ML estimates for real and hypothetical materials (not calculations)

With ML-DFT-r2SCAN, we obtain for Zr$_{3}$Zn$_{2}$Al (#123) a sunlight absorbed by an opaque piece of 43.4 %.